## FeCuTa (space group Pnma)
ML-r2SCAN results
reflectance (450 nm): 53.1 %

## AlAuPt2Y (space group I-4m2)
ML-r2SCAN results
estimated band gap with spin-orbit coupling: 0.00 eV

## MnSr2Cl6 (space group Pnnm)
ML-r²SCAN+U+rVV10 results
magnetisation: 0.055 T

## CH7Pa3Se4Po (space group P21/c)
ML-r²SCAN+rVV10 shifted to the HSE06 gap results
direct absorption at 589 nm: 5.1 per μm